Fm-3m Yb(100) on Fd-3m Ge(100) by ML-r²SCAN+rVV10 with HSE06 band edges (remark: this method failed a lab check) -> n-type Schottky barrier 0.5 eV
P-3m1 ZrTe2(0001) on Fm-3m LiBr(100) by ML-r²SCAN+rVV10 with HSE06 band edges (remark: this method failed a lab check) -> n-type Schottky barrier 4.0 eV
Mo₃Ga(110)/cubic C(110) by ML-r²SCAN+rVV10 with HSE06 band edges (remark: this method failed a lab check) -> n-type Schottky barrier 4.3 eV
Zr(10-11)/InS(100) by ML-r²SCAN+rVV10 with HSE06 band edges (remark: this method failed a lab check) -> n-type Schottky barrier 0.3 eV
Pm-3m Cu3Au(100) on P-4m2 Ga2AsP(100) [zincblende (110)] by ML-r²SCAN+rVV10 with HSE06 band edges (remark: this method failed a lab check) -> n-type Schottky barrier 1.1 eV
In(101)/PbTe(100) by ML-r²SCAN+rVV10 with HSE06 band edges (remark: this method failed a lab check) -> n-type Schottky barrier -0.3 eV
Pm-3m TiTc(100) on Cmcm La3TaO7(110) by ML-r²SCAN+rVV10 with HSE06 band edges (remark: this method failed a lab check) -> n-type Schottky barrier 1.4 eV
Mo₂N(001)/4H SiC(11-20) by ML-r²SCAN+rVV10 with HSE06 band edges (remark: this method failed a lab check) -> n-type Schottky barrier 1.7 eV
Cu(100)/AgBr(100) by ML-r²SCAN+rVV10 with HSE06 band edges (remark: this method failed a lab check) -> n-type Schottky barrier 0.8 eV
Sb(0001)/BP(100) by ML-r²SCAN+rVV10 with HSE06 band edges (remark: this method failed a lab check) -> n-type Schottky barrier 1.1 eV
YGe(001)/NaI(100) by ML-r²SCAN+rVV10 with HSE06 band edges (remark: this method failed a lab check) -> n-type Schottky barrier 1.1 eV
CuTe(001)/CaNb₂O₄(100) by ML-r²SCAN+rVV10 with HSE06 band edges (remark: this method failed a lab check) -> n-type Schottky barrier 1.7 eV